Properties predicted by machine learning for materials that may not exist:

Calculations on K2Cd2Te3 (C2/c) with ML-r²SCAN+rVV10 yield an energy separation to the next conduction band of 0.57 eV.
With ML-r²SCAN+rVV10, we obtain for CsZnBr3 (Cmc2_1) an energy separation to the next conduction band of 0.77 eV.
Calculations on Fr2Pb(OH)6 (R-3) with ML-r2SCAN yield an energy separation to the next conduction band of 3.66 eV.
Calculations on Ag5AlCl8 (I-4m2) with ML-r²SCAN+rVV10 yield an energy separation to the next conduction band of 1.95 eV.
Calculations on Cs2TlAsCl6 (Fm-3m) with ML-r²SCAN+rVV10 yield an energy separation to the next conduction band of 0.05 eV.
Calculations on V2InCuSe12 (P-4m2) with ML-r²SCAN+rVV10 yield an energy separation to the next conduction band of 0.01 eV.
With ML-r²SCAN+rVV10, we obtain for CdSiB2Se6S (P-1) an energy separation to the next conduction band of 0.26 eV.
With ML-r2SCAN, we obtain for RbSn2(AsO4)3 (R-3c) an energy separation to the next conduction band of 1.95 eV.
Calculations on YCu3S3 (P-31m) with ML-r2SCAN yield an energy separation to the next conduction band of 0.23 eV.
With ML-r2SCAN, we obtain for Lu4Ti3O12 (P-1) an energy separation to the next conduction band of 0.04 eV.
With ML-r2SCAN, we obtain for CsNa(NH2)2 (P6_222) an energy separation to the next conduction band of 1.44 eV.
Calculations on H26C10S7N2O7 (P-4m2) with ML-r²SCAN+rVV10 yield an energy separation to the next conduction band of 0.02 eV.
Calculations on WOCl4 (I4) with ML-r²SCAN+rVV10 yield an energy separation to the next conduction band of 0.31 eV.
With ML-r²SCAN+rVV10, we obtain for Ca3LaBi3 (P2_1) an energy separation to the next conduction band of 0.02 eV.
With ML-r2SCAN, we obtain for erbium pyrogermanate (Er2Ge2O7) an energy separation to the next conduction band of 1.14 eV.
Calculations on I12H14ClN3 (P-1) with ML-r²SCAN+rVV10 yield an energy separation to the next conduction band of 0.14 eV.
With ML-r²SCAN+rVV10, we obtain for FeP2S6 (Cm) an energy separation to the next conduction band of 0.19 eV.
With ML-r²SCAN+rVV10, we obtain for Sr2AlSnP (P21/m) an energy separation to the next conduction band of 0.10 eV.
Calculations on Ba8RhAs3Cl4 (I4mm) with ML-r²SCAN+rVV10 yield an energy separation to the next conduction band of 0.07 eV.
With ML-r²SCAN+rVV10, we obtain for LiBaPaS4 (Imma) an energy separation to the next conduction band of 0.04 eV.
Calculations on AgAcS2 (I4_1/amd) with ML-r2SCAN yield an energy separation to the next conduction band of 0.49 eV.
Calculations on Fr2KTlCl6 (Fm-3m) with ML-r²SCAN+rVV10 yield an energy separation to the next conduction band of 3.79 eV.
With ML-r2SCAN, we obtain for CaSiP2 (I-42d) an energy separation to the next conduction band of 0.31 eV.
Calculations on C8H7N3O (P2_1/c) with ML-r²SCAN+rVV10 yield an energy separation to the next conduction band of 0.00 eV.